Machine-learning estimates for known or invented materials.

When Zn-site Li (LiZn) in rhombohedral indium gallium zinc oxide [R3m] is calculated with ML-DD-RSH-CAM (remark: further charges may be stable), the acceptor level (0/−) above Ev is 1.86 eV.

We ran ML-r2SCAN with HSE06 band edges on Au on Cd's site in MgCdO2 [Cm] (remark: further charges may be stable) and found that its acceptor level (0/−) above Ev is 1.95 eV.

When Si-site Ba (BaSi) in monoclinic silica [P2_1/c] is calculated with ML-HSE06 (remark: further charges may be stable), the acceptor level (0/−) above Ev is 2.70 eV.

We ran ML-HSE06 on O-site Mn (MnO) in orthorhombic Li2O2Pd [Immm] (remark: further charges may be stable) and found that its acceptor level (0/−) above Ev is 2.32 eV.

When a Ba-on-Te antisite (BaTe) in monoclinic Ba2SiTe4 [P2_1/m] is calculated with ML-HSE06 (remark: further charges may be stable), the acceptor level (0/−) above Ev is 1.51 eV.

We ran ML-r2SCAN+rVV10 with HSE06 band edges on Se-site N (NSe) in tetragonal AgInMg2Se4 [I-42m] (remark: further charges may be stable) and found that its acceptor level (0/−) above Ev is 0.54 eV.

We ran ML-r2SCAN with HSE06 band edges on O-site Cl (ClO) in hexagonal CuO2Y [P6_3/mmc] (remark: further charges may be stable) and found that its acceptor level (0/−) above Ev is 2.82 eV.

We ran ML-r2SCAN with HSE06 band edges on a N monovacancy (VN) in tetragonal CuGeN2 [I-42d] (remark: further charges may be stable) and found that its acceptor level (0/−) above Ev is 1.33 eV.

We ran ML-PBE0 on In-site Mg (MgIn) in cubic indium oxide [Ia-3] (remark: further charges may be stable) and found that its acceptor level (0/−) above Ev is 1.16 eV.

We ran ML-r2SCAN with HSE06 band edges on N on O's site in Ca2HfSiO6 [P21/c] (remark: further charges may be stable) and found that its acceptor level (0/−) above Ev is 2.27 eV.

We ran ML-r2SCAN+rVV10 with HSE06 band edges on Ga-site Mg (MgGa) in monoclinic gallium(III) telluride [Cc] (remark: further charges may be stable) and found that its acceptor level (0/−) above Ev is 0.07 eV.

When Ga-site Mg (MgGa) in chalcopyrite-ordered AsGa2Sb is calculated with ML-HSE06 (remark: further charges may be stable), the acceptor level (0/−) above Ev is 0.01 eV.

We ran ML-HSE06 on a Se-on-Al antisite (SeAl) in triclinic Al2MgSe4 [P1] (remark: further charges may be stable) and found that its acceptor level (0/−) above Ev is 1.50 eV.

When Ge-site Sb (SbGe) in trigonal germanium dioxide [P3_121] is calculated with ML-r2SCAN with HSE06 band edges (remark: further charges may be stable), the acceptor level (0/−) above Ev is 4.01 eV.

When O-site N (NO) in monoclinic B5NaO9Pb [P2_1/c] is calculated with ML-r2SCAN with HSE06 band edges (remark: further charges may be stable), the acceptor level (0/−) above Ev is 1.63 eV.

We ran ML-r2SCAN+rVV10 with HSE06 band edges on a Zn-on-S antisite (ZnS) in orthorhombic MgS2Zn [Pna2_1] (remark: further charges may be stable) and found that its acceptor level (0/−) above Ev is 3.43 eV.

When S-site Si (SiS) in orthorhombic InLiMgS3 [Imm2] is calculated with ML-HSE06 (remark: further charges may be stable), the acceptor level (0/−) above Ev is 1.75 eV.

We ran ML-HSE06 on a Sr-on-Na antisite (SrNa) in orthorhombic GeNa2S4Sr [Fmm2] (remark: further charges may be stable) and found that its acceptor level (0/−) above Ev is 3.09 eV.

We ran ML-r2SCAN with HSE06 band edges on an O monovacancy (VO) in triclinic Al10B12Ba8O41 [P-1] (remark: further charges may be stable) and found that its acceptor level (0/−) above Ev is 6.12 eV.

When Mg on Ga's site in Ga3O3(PO4) [R3m] is calculated with ML-HSE06 (remark: further charges may be stable), the acceptor level (0/−) above Ev is 1.13 eV.

When Mg on Sc's site in ScN [Fm-3m] is calculated with ML-r2SCAN with HSE06 band edges (remark: further charges may be stable), the acceptor level (0/−) above Ev is 0.00 eV.

When a Li monovacancy (VLi) in triclinic CoFeLiMg2S5 [P1] is calculated with ML-HSE06 (remark: further charges may be stable), the acceptor level (0/−) above Ev is 0.55 eV.

When a Se-on-Sb antisite (SeSb) in monoclinic antimony selenide [C2/m] is calculated with ML-r2SCAN+rVV10 with HSE06 band edges (remark: further charges may be stable), the acceptor level (0/−) above Ev is 0.35 eV.

When Al on Sn's site in MgZnSn2As4 [I-4] is calculated with ML-HSE06 (remark: further charges may be stable), the acceptor level (0/−) above Ev is 0.02 eV.